Surrogate-model predictions

Formula & Functional & Remark & Work of separation [J/m²] \\
\hline
Nb$_2$GaC (0001) deposited on XeF$_3$ (10-1) & surrogate r2SCAN+rVV10 & this method failed a lab check: work of separation & 6.44 \\
CoGa$_3$ (111) deposited on FeGa$_3$ (111) & surrogate r2SCAN+rVV10 & this method failed a lab check: work of separation & 2.44 \\
I4/mmm WSi2(001) on P6/mmm HfB2(10-11) & surrogate r2SCAN+rVV10 & - & 3.44 \\
Pm-3m TiTc(100) on R-3m RbLaO2(0001) & surrogate r2SCAN+rVV10 & this method failed a lab check: work of separation & 0.46 \\
TaSe$_3$ (001) deposited on Nb$_3$Si$_2$ (110) & surrogate r2SCAN+rVV10 & - & 2.65 \\
BaNb$_7$O$_9$ (001) deposited on Cu$_3$Al (021) & surrogate r2SCAN+rVV10 & - & 1.39 \\
TaC (100) deposited on SiTe$_2$ (0001) & surrogate r2SCAN+rVV10 & - & 1.12 \\
TmTl (100) deposited on Pd$_4$S (110) & surrogate r2SCAN+rVV10 & - & 4.31 \\